Machine-learning estimates, not calculations

monoclinic HfO2, complex of a vanadium interstitial defect and Hf-site Lu / surrogate HSE06 / E_bind (positive if bound) for (Lu(Hf)–vanadium(i))[2-] from Lu(Hf)[1-] + vanadium(i)[1-] -0.01 eV
diamond, O on C moving with a neighbouring V_C carrying total charge 0 / ML-predicted r2SCAN / long-range migration barrier 6.55 eV
alpha-Al2O3 [R-3c], Zr_Al-Cu_i pair / ML-estimated HSE06 / binding energy (positive if they attract) (between neutral defects) 2.14 eV
α-quartz GeO2 [P3121], 1NN complex of N on the O sublattice with the Mg_Ge substitutional defect / surrogate HSE06 (remark: shallow levels aren't counted) / thermodynamic -2/-3 level above the valence band 5.42 eV
ZB GaAs, complex of C replacing an As atom and substitutional Sc on the Ga sublattice / estimated HSE06 / neutral complex dissociation energy 0.19 eV
β-Ga2O3, Ga at an interstitial site immediately neighbouring Mo substituting for Ga / ML-predicted HSE06 / pair binding energy (Mo_Ga(+2) + Ga_i(+3) → Mo_Ga–Ga_i(+5)) -1.68 eV
tetragonal SrTiO3, vacancy left by a missing Sr atom and the Be_Ti substitutional defect on neighbouring sites / estimated HSE06 (remark: shallow levels aren't counted) / energy of the 0/-2 transition above the valence band top 0.84 eV
wurtzite ZnO, empty Zn lattice site directly beside interstitial F / ML-estimated HSE06 / neutral-state association energy 2.05 eV
hafnon, HfSiO4, single Co interstitial paired with Y at a site normally held by Hf at nearest-neighbour distance / estimated HSE06 / binding energy (positive if they attract) (Y_Hf(-1) + Co_i(-1) → Y_Hf–Co_i(-2)) -0.19 eV
monoclinic ZrO2, Mg on the Zr sublattice with substitutional In on the Zr site as its nearest neighbour / ML-estimated HSE06 (remark: shallow levels aren't counted) / ε(0/-1) − E_V 1.01 eV
alpha-SnO [P4/nmm], W_Sn-Zr_Sn pair / estimated HSE06 / binding energy (positive if they attract) (between neutral defects) 0.08 eV
wurtzite AlN, Mn on Al's site next to interstitial Co / estimated HSE06 (remark: shallow levels aren't counted) / transition level above valence band (+3/+2) 0.23 eV
bixbyite In2O3, interstitial W atoms in charge state +1 / ML-estimated r2SCAN / diffusion barrier 1.75 eV
MgO [Fm-3m], substitutional Ti on the Mg site directly beside Ti at a site normally held by Mg / estimated HSE06 / binding energy associated with Ti_Mg(+1) + Ti_Mg(+1) → Ti_Mg–Ti_Mg(+2) -0.23 eV
Y3Al5O12 [Ia-3d], interstitially diffusing Ge in the +4 charge state, garnet / surrogate r2SCAN / migration enthalpy 1.51 eV
bulk hexagonal BN, Ga on the B site paired with a vacancy on the B site / ML-HSE06 / binding energy (positive if they attract) (Ga_B(0) + v_B(-3) → Ga_B–v_B(-3)) 1.66 eV
hexagonal La2O3 [P-3m1], As at a site normally held by O adjacent to one Y atom in place of a host La atom / ML-predicted HSE06 / binding energy of the -1 complex 0.36 eV
LiTaO3 [R3c], migration of interstitial Ga, rhombohedral, charge +1 / estimated HSE06 / rate-limiting migration barrier 1.13 eV
2H-WS2, nearest-neighbor pair of an O interstitial and substitutional Ca on the W sublattice / surrogate HSE06 / binding energy of the pair in charge state 0 1.14 eV
Si [Fd-3m], interstitial Cl carrying total charge -1, diamond-cubic / surrogate HSE06 / hopping barrier for long-range diffusion 1.29 eV
hexagonal GaN, Hf substituting for Ga with the O-on-N substitution as its nearest neighbour / ML-predicted HSE06 / energy released by the reaction Hf_Ga(+1) + O_N(+1) + 2 e⁻ → Hf_Ga–O_N(0) -0.25 eV
4H-SiC, interstitial Na and the Na_i defect on neighbouring sites / surrogate HSE06 / reaction energy gain for Na_i(+1) + Na_i(+1) → Na_i–Na_i(+2) -0.28 eV
fluorite CaF2, 1NN complex of Li at a site normally held by Ca with a vacancy left by a missing F atom / surrogate HSE06 / binding energy for Li_Ca(-1) + v_F(+1) → Li_Ca–v_F(0) 0.87 eV
WSe2 [P63/mmc], vanadium migration by the interstitial mechanism, bulk 2H, charge +3 / estimated DFT (r2SCAN) / migration barrier 1.39 eV